Machine-learning estimates, not calculations

At the ML-estimated r2SCAN+rVV10 level, P63/mmc Ru(0001) on Fm-3m Co2MnGa(110) shows a work of separation per unit area of 4.9 J m-2.
At the ML-estimated r2SCAN+rVV10 level, the orthorhombic La3TaO7 (110)/rhombohedral RbLuO2 (10-14) interface shows a work of separation per unit area of 1 J m-2.